Wherever a method is named below, the value is a machine-learned estimate of what it would give, not a calculation or measurement. Some random noise has been added.

The value we adopt for the ML-estimated DFT-r2SCAN solute segregation energy (energy with the dopant at its preferred interface site less that with it in the semiconductor) of substitutional magnesium at the Yb/Ge(111) interface (remark: an idealized interface) is -1.1 eV.
The segregation energy (energy change on moving the dopant from inside the semiconductor to its most stable interface site) that ML-estimated DFT-r2SCAN assigns to the Al_i defect in the interfacial region of a-SnO2/Si(100) (remark: an idealized interface; a learned potential made the glass) is -5.1 eV.
With exchange and correlation described by ML-estimated DFT-r2SCAN, the interfacial segregation energy (energy at the preferred interface site, taking the semiconductor interior as zero) for interstitial nickel at the interface of Ge(111) with an overlayer of Mo3Ge (remark: an idealized interface) is about -1.5 eV.
Modelling interstitial copper located at the Si(110)/TaRh3 boundary (remark: an idealized interface) with ML-estimated DFT-r2SCAN, one finds that the bulk-to-interface transfer energy (dopant energy at the best interface site minus that in the semiconductor) is about -1.3 eV.
The solute segregation energy (energy with the dopant at its preferred interface site less that with it in the semiconductor) that ML-estimated DFT-r2SCAN assigns to interstitial aluminum at the interface that Si(111) forms with Pt (remark: an idealized interface) is -3.3 eV.
The value we adopt for the ML-estimated DFT-r2SCAN best-site segregation energy (interface minus semiconductor interior) of substitutional boron at the interface between Y3Si5 and SiGe(110) (remark: an idealized interface) is -1.2 eV.
The ML-estimated DFT-r2SCAN number for the best-site segregation energy of one manganese atom in an interstitial position where Y5Ge3 meets Si(111) (remark: an idealized interface) is -1.7 eV.
The segregation energy (final minus initial energy as the dopant leaves the semiconductor interior for the best interface site) for the Ti_i defect at the boundary between Si(110) and a film of Al (remark: an idealized interface), according to ML-estimated DFT-r2SCAN, is -1.80 eV.
Question: For the Cr_i defect at an interface site in the YTe (relaxed from COD 9008769)/Si(111) stack (remark: an idealized interface), what is the dopant segregation energy (best interface site relative to the semiconductor interior, negative if the interface is preferred) in ML-estimated DFT-r2SCAN? Answer: -0.95 eV.
Evaluating the segregation energy for one magnesium atom in place of a host Si atom at the buried interface of Li-covered Si(111) (remark: an idealized interface) with ML-estimated DFT-r2SCAN gives about -1.8 eV.
Here the dopant segregation energy (positive if the dopant prefers the semiconductor interior to every interface site) for GdSi on Si(110) with sulfur on the Si sublattice at the interface (remark: an idealized interface) is given by ML-estimated DFT-r2SCAN as -4.5 eV.
The short answer is that the ML-estimated DFT-r2SCAN segregation energy per atom (most stable interface position minus a position inside the semiconductor) for interstitial titanium at the boundary between Si(110) and a film of ZrC (remark: an idealized interface) is -1.7 eV.
For a system consisting of an interstitial oxygen atom at the a-Hf2La2O7/Si(100) interface (remark: an idealized interface; a learned potential made the glass), the ML-estimated DFT-r2SCAN interfacial dopant segregation energy is about -1.07 eV.
This section concerns YGe on Si(100) with zinc on a host lattice site at the interface (remark: an idealized interface), whose interface segregation energy (lowest-energy interface site minus semiconductor bulk site) in ML-estimated DFT-r2SCAN is -1.4 eV.
Density functional theory with ML-estimated DFT-r2SCAN puts the energy of segregation (dopant at the optimal interface site minus dopant in the semiconductor) for an extra carbon atom between lattice sites at the junction of Y2Au and Si(100) (remark: an idealized interface) at -2.39 eV.
The entry for arsenic at a site normally held by Si at the buried interface of Au-covered Si(100) (remark: an idealized interface) records the ML-estimated DFT-r2SCAN segregation energy (dopant energy at the best interface site minus that inside the semiconductor) as -0.57 eV.
[ML-estimated DFT-r2SCAN] The segregation energy (minimum dopant energy over interface sites minus its energy within the semiconductor) for the B_Si substitutional defect where Yb meets Si(100) (remark: an idealized interface) is about -0.68 eV.
The value we adopt for the ML-estimated DFT-r2SCAN segregation energy per atom (most stable interface position minus a position inside the semiconductor) of the arsenic-on-Ge substitution where CaSi (CrB type) meets Ge(100) (remark: an idealized interface) is -1.11 eV.
